Machine-learning estimates, not calculations

| Compound | Space group | System | Method | Remark | Result |
|---|---|---|---|---|---|
| β-SiC | - | Cl substituting for C paired with a Pd atom occupying a C site | surrogate HSE06 | - | pair binding energy at total charge +2 1.21 eV |
| sinoite (Si2N2O) | - | lutetium atom occupying a silicon site next to a V_Si vacancy | ML-predicted HSE06 | - | charge-neutral pair binding energy 2.84 eV |
| YOF | - | diffusing Si interstitials carrying total charge +4, rhombohedral | surrogate r2SCAN | - | rate-limiting migration barrier 2.23 eV |
| zinc-blende GaP | - | interstitial lithium next to an extra, interstitial manganese atom | estimated HSE06 | shallow levels aren't counted | location of ε(+1/0) above the valence band edge 1.83 eV |
| InGaZnO4 | P2/m | Ti_int(+2), ordered crystalline | surrogate HSE06 | - | migration energy 1.1 eV |
| hafnon, HfSiO4 | - | Be_Hf substitutional defect adjacent to C occupying one O site | ML-estimated HSE06 | shallow levels aren't counted | ε(+2/+1) above the valence band maximum 3.27 eV |
| Al2O3 | - | interstitial Nb atom [+1], θ-phase | estimated HSE06 | - | activation energy for migration 0.78 eV |
| zinc-blende GaAs | - | F on As's site next to In on Ga's site | surrogate HSE06 | - | binding energy of the 0 complex 0.62 eV |
| ferroelectric orthorhombic HfO2 | - | N on the O sublattice paired with one Cu atom in an interstitial position at nearest-neighbour distance | ML-predicted HSE06 | shallow levels aren't counted | ε(+2/+1) above the valence band maximum 1.48 eV |
| HfZrO4 | Pc | P occupying one Hf site with one Si atom in place of a host Zr atom as its nearest neighbour, an ordered alloy | surrogate HSE06 | - | association energy for P_Hf(+1) + Si_Zr(+1) → P_Hf–Si_Zr(+2) 0.7 eV |
| monoclinic ZrO2 | P21/c | one Na atom in place of a host Zr atom in the first coordination shell of a single Mn interstitial | ML-estimated HSE06 | - | binding energy (positive if they attract) (between neutral defects) 7.56 eV |
| wurtzite GaN | P63mc | La_Ga-F_i pair | ML-predicted HSE06 | - | complex binding energy with E_F at the conduction band's bottom 0.73 eV |
| rhombohedral perovskite LaAlO3 | - | B on the Al sublattice adjacent to a single Si atom replacing Al | surrogate HSE06 | - | binding energy in the neutral charge state 0.18 eV |
| cubic Y2O3 | - | Mg on Y's site next to Zn on Y's site | surrogate HSE06 | shallow levels aren't counted | charge transition level (-1/-2) below the conduction band minimum 4.15 eV |
| β-Si3N4 | - | C substituting for N adjacent to In at a site normally held by Si | ML-predicted HSE06 | shallow levels aren't counted | energy of the 0/-1 transition above the valence band top 2.14 eV |
| zinc-blende InP | F-43m | 1NN complex of a single Cu atom replacing In with Ga at a site normally held by P | ML-estimated HSE06 | shallow levels aren't counted | transition level for 0/-1 relative to the VBM 0.79 eV |
| alpha-quartz GeO2 | - | complex of one Ge atom in an interstitial position and C substituting for O at nearest-neighbour separation | surrogate HSE06 | shallow levels aren't counted | transition level below conduction band (+3/+2) 4.62 eV |
| TiO2 | - | Fe on Ti moving with a neighbouring V_Ti, q = -3, anatase | estimated HSE06 | - | migration barrier 2.24 eV |
| wurtzite AlN | - | Zn substituting for Al with the C_i defect as its nearest neighbour | surrogate HSE06 | - | binding energy (positive if they attract) (Zn_Al(-1) + C_i(-1) → Zn_Al–C_i(-2)) -0.14 eV |
| diamond | - | O on C's site next to interstitial N | ML-predicted HSE06 | - | fixed-charge binding energy for O_C(0) + N_i(0) → O_C–N_i(0) 4.41 eV |
| wurtzite ZnO | P63mc | Sr_Zn substitutional defect with substitutional F on the O site as its nearest neighbour | surrogate HSE06 | - | Fermi-level-dependent binding energy at mid-gap 0.28 eV |
| zinc-blende SiGe | - | Br_Si substitutional defect paired with the Ga_Si substitutional defect at nearest-neighbour distance, an ordered alloy | surrogate HSE06 | shallow levels aren't counted | +2/0 level, VBM-referenced 0.46 eV |
| zinc-blende ZnS | F-43m | B_Zn-Mo_Zn complex | surrogate HSE06 | - | charge-neutral pair binding energy 0.86 eV |
| fluorite CeO2 | - | substitutional phosphorus on the cerium sublattice beside a barium atom occupying a cerium site | ML-predicted HSE06 | shallow levels aren't counted | transition level above valence band (+1/-1) 1.07 eV |